Machine-learning estimates, not calculations

When vacancy-mediated Fe diffusion on the Si sublattice in diamond-cubic silicon (q=+1) is calculated with ML-DFT-r2SCAN, the migration barrier is 1.33 eV.